1. FrCs5Cd2O5 [Cm]: ML-r2SCAN shifted to the HSE06 gap direct-transition absorption onset at α = 10 × 10⁴ cm⁻¹ 3.53 eV
2. Ga1 S3 Sr1 [C2]: ML-r2SCAN+rVV10 shifted to the HSE06 gap direct-transition absorption onset at α = 10 × 10⁴ cm⁻¹ 3.96 eV
3. Cl6 Gd1 Ir1 [C2]: ML-r2SCAN+rVV10 shifted to the HSE06 gap direct-transition absorption onset at α = 10 × 10⁴ cm⁻¹ 4.47 eV
4. BiGaSe3 [Ama2]: ML-r2SCAN shifted to the HSE06 gap with spin–orbit coupling direct-transition absorption onset at α = 10 × 10⁴ cm⁻¹ 2.03 eV
5. Cd1 Hg1 S2 [R3m]: ML-r2SCAN shifted to the HSE06 gap direct-transition absorption onset at α = 10 × 10⁴ cm⁻¹ 2.47 eV
6. C10H8O6Zn [C2/c]: ML-r2SCAN+rVV10 shifted to the HSE06 gap direct-transition absorption onset at α = 10 × 10⁴ cm⁻¹ 4.02 eV
7. In2 Mo1 O6 Ti1 [C2/c]: ML-r2SCAN+U shifted to the HSE06 gap direct-transition absorption onset at α = 10 × 10⁴ cm⁻¹ 1.98 eV
8. MgAuP2 [Cc]: ML-r2SCAN shifted to the HSE06 gap direct-transition absorption onset at α = 10 × 10⁴ cm⁻¹ 1.85 eV
9. Ca8Sn3Ge [Pm-3m]: ML-r2SCAN shifted to the HSE06 gap direct-transition absorption onset at α = 10 × 10⁴ cm⁻¹ 1.43 eV
10. Mn4CoO6 [R-3c]: ML-r2SCAN+U shifted to the HSE06 gap direct-transition absorption onset at α = 10 × 10⁴ cm⁻¹ 2.82 eV
11. LiNpH2Br8 [P-1]: ML-r2SCAN+rVV10 shifted to the HSE06 gap direct-transition absorption onset at α = 10 × 10⁴ cm⁻¹ 2.60 eV
12. As1 Cu1 Ga2 Se2 [Cmc21]: ML-r2SCAN shifted to the HSE06 gap direct-transition absorption onset at α = 10 × 10⁴ cm⁻¹ 2.12 eV
13. At1 Bi1 Se1 [P3m1]: ML-r2SCAN shifted to the HSE06 gap with spin–orbit coupling direct-transition absorption onset at α = 10 × 10⁴ cm⁻¹ 1.35 eV
14. Cl5 Fr2 P1 [I4mm]: ML-r2SCAN shifted to the HSE06 gap with spin–orbit coupling direct-transition absorption onset at α = 10 × 10⁴ cm⁻¹ 4.13 eV
15. Cu2Hg7P8Br6 [C2/m]: ML-r2SCAN+rVV10 shifted to the HSE06 gap direct-transition absorption onset at α = 10 × 10⁴ cm⁻¹ 2.57 eV
16. C13H10F3NS2 [P-1]: ML-r2SCAN+rVV10 shifted to the HSE06 gap direct-transition absorption onset at α = 10 × 10⁴ cm⁻¹ 3.41 eV